Machine-learning estimates, not calculations

a TmTl(110)/SiC₂N₄(110) stack was studied in surrogate r2SCAN+rVV10 (remark: this method failed a lab check: work of separation), where its work of separation equals 1.29 J/m^2.